formula & symmetry & case & functional & formation enthalpy [eV] \\
\hline
ordered Ba0.75Sr0.25Cu & P3m1, #156 & neutral vacancy on the Ba sublattice, Ba-rich & ML-r2SCAN+rVV10 & 1.64 \\
AgPPd & P4/nmm, #129 & neutral vacancy on the P sublattice, P-rich & ML-r²SCAN & 0.68 \\
BeBi14As7P9 & P21/m & neutral As vacancy, As-rich & ML-r2SCAN+rVV10 & 0.96 \\
Fe3O13Pb5Ta3 & P4/mmm, #123 & neutral vacancy on the O sublattice, O-rich & ML-r²SCAN & 4.48 \\
AlAsS3Zn3 & R3m, #160 & neutral vacancy on the Al sublattice, Al-rich & ML-r²SCAN & 4.67 \\
Ga2TiIr3Ge4 & P-4m2 & neutral Ga vacancy, Ga-rich & ML-r²SCAN & 1.29 \\
HoNa3O7Si2 & P6_3/m, #176 & neutral vacancy on the Ho sublattice, Ho-rich & ML-r²SCAN & 15.60 \\
Ag4CaZn & Pmma, #51 & neutral vacancy on the Ca sublattice, Ca-rich & ML-r²SCAN & 2.32 \\
BMn2 & I4/mcm, #140 & neutral vacancy on the B sublattice, B-rich & ML-r²SCAN & 2.01 \\
S3W & P-1, #2 & neutral vacancy on the W sublattice, W-rich & ML-r²SCAN & 4.86 \\
CoFeLa & Imma, #74 & neutral vacancy on the Fe sublattice, Fe-rich & ML-r²SCAN & 0.82 \\
Ag2GeSe2Te & Imm2, #44 & neutral vacancy on the Ag sublattice, Ag-rich & ML-r2SCAN+rVV10 & 0.29 \\
MoO6Sn2 & P4_2/mnm, #136 & neutral vacancy on the Sn sublattice, Sn-rich & ML-r2SCAN+U & 4.03 \\
ordered Ti0.75Zr0.25C & Pm-3m, #221 & neutral vacancy on the C sublattice, C-rich & ML-r²SCAN & 0.55 \\
Cd3Cs5O33P11 & Pnma, #62 & neutral vacancy on the Cs sublattice, Cs-rich & ML-r²SCAN & 5.75 \\
BaIrSb3 & I4mm & neutral Ba vacancy, Ba-rich & ML-r²SCAN & 3.75 \\
CuInS2SeZr & Cmcm, #63 & neutral vacancy on the S sublattice, S-rich & ML-r2SCAN+rVV10 & 2.98 \\
MnNTi3 & Cmcm, #63 & neutral vacancy on the N sublattice, N-rich & ML-r²SCAN & 4.51 \\
Al2SnTe4 & I4, #79 & neutral vacancy on the Al sublattice, Al-rich & ML-r2SCAN+rVV10 & 2.53 \\
Ac2HfO5 & Pnma, #62 & neutral vacancy on the O sublattice, O-rich & ML-r²SCAN & 6.49 \\
SiIrAl2 & I4/mmm & neutral Si vacancy, Si-rich & ML-r²SCAN & -0.32 \\
As4Cd2Ge & Pnma, #62 & neutral vacancy on the As sublattice, As-rich & ML-r²SCAN & 1.69 \\
AlFe2Si3Ti3 & Pmm2, #25 & neutral vacancy on the Fe sublattice, Fe-rich & ML-r²SCAN & 1.35 \\
ordered Mg0.5Cd0.25Zn0.25S & I-42m, #121 & neutral vacancy on the Cd sublattice, Cd-rich & ML-r²SCAN & 4.68 \\